crystal & theory & remark & predicted Tauc optical gap [eV] \\
\hline
amorphous Zr0.77La0.14Hf0.09O0.809N0.747 & ML-r²SCAN with HSE06's shift & a learned potential made the glass; this method failed a lab check & 3.04 \\